Surrogate-model predictions

formula & theory & remark & result \\
\hline
F-43m AlP(110) on C2/c VS4(11-1) & ML-predicted r²SCAN+rVV10 & - & work of separation per unit area 0.26 J/m2 \\
spinel ZnCr$_{2}$O$_{4}$ (100)/orthorhombic BaZnOS (010) stack & ML-predicted r²SCAN+rVV10 & - & work of separation per unit area 1.13 J/m2 \\
Fm-3m BaO(100) on Pnma NdRhO3(001) & ML-predicted r²SCAN+rVV10 & - & work of separation per unit area 1.15 J/m2 \\
P63/mmc Ti2AlN(0001) on P4/mmm FeNi(100) & ML-predicted r²SCAN+rVV10 & - & work of separation per unit area 5.15 J/m2 \\
trigonal NiTe$_{2}$ (0001)/cubic YP (100) stack & ML-predicted r²SCAN+rVV10 & - & work of separation per unit area 0.67 J/m2 \\
cubic TiIr$_{3}$ (100)/tetragonal Ni$_{3}$P (100) stack & ML-predicted r²SCAN+rVV10 & - & work of separation per unit area 4.56 J/m2 \\
cubic Ir$_{3}$Ge$_{7}$ (100)/tetragonal PdHg (111) stack & ML-predicted r²SCAN+rVV10 & - & work of separation per unit area 2.38 J/m2 \\
orthorhombic NiSi (001)/rhombohedral RbNdS$_{2}$ (10$\bar{1}$1) stack & ML-predicted r²SCAN+rVV10 & this method failed a lab check: work of separation & work of separation per unit area 0.85 J/m2 \\
Pm-3m SmRh(110) on P2/c YTaO4(001) & ML-predicted r²SCAN+rVV10 & this method failed a lab check: work of separation & work of separation per unit area 1.64 J/m2 \\
rhombohedral La$_{4}$Ti$_{3}$O$_{12}$ (0001)/cubic InSb (111)A stack & ML-predicted r²SCAN+rVV10 & - & work of separation per unit area 0.8 J/m2 \\
CuAu (101) on GeO$_{2}$ (101) (rutile type) & ML-predicted r²SCAN+rVV10 & this method failed a lab check: a work of adhesion's change between two substrates & interface separation energy 1.04 J/m2 \\
I41/amd YSi2(001) on Pmmn Cu3Sn(021) & ML-predicted r²SCAN+rVV10 & - & work of separation per unit area 2.06 J/m2 \\
R-3m PdCoO2(01-12) on I4/mcm Mo2B(101) & ML-predicted r²SCAN+rVV10 & - & work of separation per unit area 3.21 J/m2 \\
Ca(111) on ZnTiO3(0001) (ilmenite structure) & ML-predicted r²SCAN+rVV10 & this method failed a lab check: a work of adhesion's change between two substrates & interface separation energy 2.2 J/m2 \\
cubic SrHg (100)/cubic CaTe (100) stack & ML-predicted r²SCAN+rVV10 & this method failed a lab check: work of separation & work of separation per unit area 0.61 J/m2 \\
cubic HfRu (111)/bcc K (100) stack & ML-predicted r²SCAN+rVV10 & - & work of separation per unit area 1.19 J/m2 \\